compound, space group, functional, density of states effective mass of holes [m0]
Li₂Ge₂BiF₉, R-3, ML-r2SCAN+rVV10, 7.2